{"compound": "amorphous Ti44Si41Hf12Ba3 oxide", "method": "ML-r2SCAN+rVV10", "remark": "a learned potential made the glass", "formation energy [eV/atom]": -3.2}
{"compound": "amorphous As50In34Si16 oxide", "method": "ML-r2SCAN with HSE06's shift", "remark": "a learned potential made the glass; this method failed a lab check", "predicted Tauc gap [eV]": 3.7}
{"compound": "Cs3Sb3I2F10(10-1) surface", "space_group": "P2, #3", "system": "from the bulk band edges", "method": "ML-r2SCAN+rVV10", "ionization energy [eV]": 5.6}
{"compound": "Mg3Ba2F10", "space_group": "C2/m, #12", "system": "Si-for-Mg substitution (Si_Mg), at the defect's most favorable μ limit", "method": "ML-r2SCAN with HSE06 band edges", "remark": "further charges may be stable", "formation energy with Fermi level in mid gap [eV]": -0.4}
{"compound": "amorphous Ta0.87Y0.13O2.37", "method": "ML-r2SCAN with HSE06's shift", "remark": "a learned potential made the glass; this method failed a lab check", "predicted Tauc gap [eV]": 4.7}
{"compound": "amorphous Sn0.8Zn0.12Ge0.08O1.88", "method": "ML-r2SCAN+rVV10", "remark": "a learned potential made the glass", "density [g/cm³]": 6.3}
{"compound": "cubic rubidium chloride (100) on tetragonal InGaSb2(100) [zincblende (110)], coincidence cell 2", "method": "ML-r2SCAN+rVV10 with HSE06 band edges", "valence offset (film less substrate) [eV]": -3.6}
{"compound": "Np2H2Br3Cl", "space_group": "P3m1, #156", "method": "ML-HSE06 hybrid DFT", "predicted band gap [eV]": 3.3}